# Learned estimates of DFT results for possibly hypothetical materials (not first-principles results)

| formula | symmetry | system | functional | remark | result |
|---|---|---|---|---|---|
| Ni4CoB3 | I4/mcm | - | ML-DFT-r2SCAN | - | G 105 GPa |
| amorphous Si34Ge20Te15Se31 | - | - | ML-r2SCAN with HSE06's shift | a learned potential made the glass; this method failed a lab check | estimated Tauc gap 1.15 eV |
| yttrium iridium oxide Y3IrO6 | R-3, rhombohedral | gallium at the yttrium position (GaY) | ML-r2SCAN with HSE06 band edges | further charges may be stable | E(-/0) - E_VBM 2.39 eV |
| zirconium aluminum carbide Zr3AlC2 | P63/mmc, hexagonal | - | ML-DFT-r2SCAN | - | r2SCAN plasma frequency 3.49 eV |
| SrHfO3 | Pnma | Ni on Sr's site | ML-DD-RSH-CAM | further charges may be stable | E(0/+) - E_VBM 1.74 eV |
| ScZrCo intermetallic | Cm, monoclinic | neutral zirconium monovacancy (VZr), Zr-rich | ML-DFT-r2SCAN | - | E_form 2.59 eV |
| SiGe (Ge fraction 0.25)/InGaAs (In fraction 0.125) heterojunction on Ge(110) | - | - | ML-HSE06 + spin-orbit coupling | this method failed a lab check | valence band offset (first layer relative to the second layer) 0.02 eV |
| AsO2F(11-20) surface | R3m, rhombohedral | - | ML-r2SCAN+rVV10 | - | surface energy per unit area 0.42 J m-2 |
| Pt3La in contact with a-SiO2 | - | - | ML-DFT-r2SCAN | a learned potential made the glass | work of separation with slabs frozen at the interface geometry 1.22 J m-2 |
| Os(0001) in contact with TiO2(101) (rutile type) | - | - | ML-r2SCAN+rVV10 | this method failed a lab check | interfacial cleavage energy 1.67 J m-2 |
| Cu2MgPtSe4 | Pmn21 | Mg on Pt's site, in the growth that favours it most | ML-r2SCAN with HSE06 band edges | further charges may be stable | E_form (EF at midgap) 0.62 eV |
| Rb2Ga2Ge3C | P1 | - | ML-DFT-r2SCAN | - | B0 40.4 GPa |
| Y2In–α-Ga2O3(0001) interface | - | - | ML-DFT-r2SCAN | - | interface energy per unit area -6.13 J m-2 |
| amorphous Hf0.5Zr0.5O1.27Ba0.32 on 4H-SiC | - | - | ML-r2SCAN with hybrid band edges | a learned potential made the glass; this method failed a lab check | electron barrier height 0.26 eV |
| ZnCdSe (Zn fraction 0.1875)/AlAsSb (Sb fraction 0.5625) heterojunction on CdSe0.875Te0.125(001) | - | - | ML-HSE06 + spin-orbit coupling | this method failed a lab check | conduction band offset (second layer relative to the first layer) 0.89 eV |
| C5H11MnNO6 | Cc | - | ML-r2SCAN+U | - | formation enthalpy -0.81 eV/atom |